These calculated values have been blurred a little, so none is exact

baddeleyite-type HfO2, 1NN complex of an interstitial O atom with interstitial H; approximate HSE06; reaction energy gain for H_i(-1) + O_i(-2) → H_i–O_i(-3) -0.29 eV